Estimated by a model fitted to DFT

Task: estimate the ML-r2SCAN+rVV10 result for Pd₃Te₂(010) [Cmcm] covered by Co(110) [Fm-3m].
Answer: work of separation (WoS) 2.84 J/m^2